Estimated by a model fitted to DFT

ML-estimated HSE06 gives the Cd_Si-Ta_Zr complex in zircon-type ZrSiO4 (remark: shallow levels aren't counted) a transition level below conduction band (0/-1) of 5.01 eV.

ML-predicted HSE06 gives N_int carrying total charge -2 in SiC in F-43m (3C) a migration energy of 2.28 eV.

ML-HSE06 predicts that the nearest-neighbour pair of the O monovacancy and interstitial Cu in α-quartz SiO2 has a reaction energy gain for v_O(0) + Cu_i(-1) → v_O–Cu_i(-1) of 0.89 eV.

ML-predicted HSE06 predicts that B at an Al site next to a N interstitial in zinc-blende AlAs has a binding energy for E_F pinned at the valence band's top of 0.59 eV.

ML-estimated HSE06 predicts that a complex of scandium in place of one hafnium atom and a W_Hf substitution in ferroelectric orthorhombic HfO2 has a complex binding energy for total charge -1 of 0.04 eV.

estimated HSE06 predicts that an O_i interstitial beside substitutional Re on the In sublattice in bixbyite In2O3 has a binding energy at E_F = the host's own trapped hole's level of -0.82 eV.

ML-HSE06 gives one In atom in place of a host Ga atom as a nearest neighbour of one Al atom in place of a host Ga atom in zinc-blende GaAs a charge-neutral pair binding energy of -0.01 eV.

ML-HSE06 gives a complex of the Cu_i defect and the Pt_Si substitutional defect at nearest-neighbour separation in silicon a binding energy (Fermi level at mid-gap) of 0.58 eV.

ML-predicted HSE06 predicts that one Be atom in place of a host Ti atom with Ni at an interstitial site as its nearest neighbour in anatase TiO2 in I41/amd has a binding energy associated with Be_Ti(-2) + Ni_i(0) → Be_Ti–Ni_i(-2) of 0.74 eV.

estimated HSE06 predicts that Cu at a site normally held by Al immediately neighbouring In substituting for Al in α-Al2O3 (remark: shallow levels aren't counted) has a thermodynamic charge transition level (+2/+1) from the valence band of 0.13 eV.

ML-HSE06 predicts that Be on Zr's site next to W on Zr's site in Hf0.5Zr0.5O2 in hafnia's polar orthorhombic form, with Hf and Zr in alternate (001) planes has a binding energy, neutral complex from neutral partners of 5.17 eV.

surrogate HSE06 predicts that the Cl_Se-Ti_Zn pair in zinc-blende ZnSe in F-43m has a binding energy of the neutral pair of 0.38 eV.